# Estimates from a network trained on simulations (not calculations)

| compound | functional | result |
|---|---|---|
| interface of AlAs with AlP0.75As0.25 (substrate: AlAs(110)) | ML-HSE06 + SOC | predicted band gap of AlAs 1.99 eV |
| interface of Al0.375In0.625P with In0.1875Al0.0625Ga0.75As (substrate: GaAs0.875P0.125(110)) | ML-HSE06 + SOC | predicted band gap of In0.625Al0.375P 1.88 eV |
| interface of Mg0.5Hg0.5Te with Mg0.5625Zn0.4375Te (substrate: CdTe(001)) | ML-HSE06 + SOC | predicted band gap of Hg0.5Mg0.5Te 1.16 eV |
| interface of Ga0.8125Al0.1875As with AlP0.75As0.25 (substrate: AlAs(001)) | ML-HSE06 + SOC | predicted band gap of Al0.1875Ga0.8125As 1.50 eV |
| interface of Ge with InP (substrate: ZnSe(001)) | ML-HSE06 + SOC | predicted band gap of Ge 0.71 eV |
| interface of Hg0.125Zn0.375Cd0.5S0.4375Se0.5625 with GaSb (substrate: In0.75Al0.25As(001)) | ML-HSE06 + SOC | predicted band gap of Hg0.125Zn0.375Cd0.5S0.4375Se0.5625 1.50 eV |
| interface of Ga0.75In0.25Sb with Al0.5In0.5Sb (substrate: InP0.625Sb0.375(001)) | ML-HSE06 + SOC | predicted band gap of In0.25Ga0.75Sb 0.383 eV |
| interface of Ga0.375In0.625P with HgTe (substrate: InP(110)) | ML-HSE06 + SOC | predicted band gap of In0.625Ga0.375P 1.13 eV |
| interface of MgTe with In0.25Al0.25Ga0.5As0.5625Sb0.4375 (substrate: InAs0.8Sb0.2(001)) | ML-HSE06 + SOC | predicted band gap of MgTe 2.81 eV |
| interface of GaP with AlAs0.4375P0.375Sb0.1875 (substrate: GaAs(110)) | ML-HSE06 + SOC | predicted band gap of GaP 1.69 eV |
| interface of ZnTe0.125Se0.875 with GaP0.1875As0.8125 (substrate: GaP0.5625Sb0.4375(001)) | ML-HSE06 + SOC | predicted band gap of ZnSe0.875Te0.125 2.05 eV |
| GaAs/Si0.09375Ge0.90625 on GaSb(110) | ML-HSE06 + SOC | predicted band gap of GaAs 0.195 eV |
| Ge0.96875Sn0.03125/Si0.875Sn0.125 on Si0.375Ge0.625(001) | ML-HSE06 + SOC | predicted band gap of Ge0.96875Sn0.03125 0.58 eV |
| GaAs0.1875Sb0.8125/Al0.5625Ga0.4375Sb on In0.375Al0.625P(001) | ML-HSE06 + SOC | predicted band gap of GaAs0.1875Sb0.8125 0.56 eV |
| Al0.0625Ga0.9375As0.6875P0.3125/In0.4375Ga0.5625P0.5Sb0.5 on InP(001) | ML-HSE06 + SOC | predicted band gap of Al0.0625Ga0.9375As0.6875P0.3125 0.84 eV |
| interface of Ga0.0625Al0.9375N with In0.1875Al0.375Ga0.4375N (substrate: GaN(0001)) | ML-HSE06 + SOC | predicted band gap of Al0.9375Ga0.0625N 4.92 eV |
| interface of InAs with InSb0.5As0.5 (substrate: InAs0.625P0.375(001)) | ML-HSE06 + SOC | predicted band gap of InAs 0.318 eV |
| interface of Cd0.5625Zn0.4375Se with Al0.375In0.625As (substrate: InP(001)) | ML-HSE06 + SOC | predicted band gap of Zn0.4375Cd0.5625Se 1.68 eV |
| interface of Cd0.6875Zn0.3125Se with AlSb0.0625As0.9375 (substrate: AlAs0.875Sb0.125(001)) | ML-HSE06 + SOC | predicted band gap of Zn0.3125Cd0.6875Se 1.51 eV |
| In0.375Ga0.625As/In0.625Ga0.375As0.625Sb0.375 on InP(001) | ML-HSE06 + SOC | predicted band gap of In0.375Ga0.625As 0.60 eV |
| interface of In0.4375Al0.375Ga0.1875As with Ga0.5Al0.5Sb (substrate: AlP(001)) | ML-HSE06 + SOC | predicted band gap of In0.4375Al0.375Ga0.1875As 1.22 eV |
| interface of Cd0.5Hg0.5Te with InSb (substrate: Zn0.375Cd0.625Se(001)) | ML-HSE06 + SOC | predicted band gap of Hg0.5Cd0.5Te 0.367 eV |
| interface of Al0.5In0.5As with Mg0.5625Zn0.4375Se (substrate: GaSb(001)) | ML-HSE06 + SOC | predicted band gap of In0.5Al0.5As 1.02 eV |
| interface of AlSb with MgTe0.75Se0.25 (substrate: CdSe0.375Te0.625(110)) | ML-HSE06 + SOC | predicted band gap of AlSb 1.28 eV |